Crystal	Space group	System	Functional	Result
Ga12Ho4Ni	Im-3m, #229	-	ML-GGA-PBEsol	phonon-limited resistivity at 300 K 23.1 μΩ cm
CPt2S	P63/mmc, #194	(0001) surface plane	ML-GGA-PBEsol	surface energy 0.56 J/m2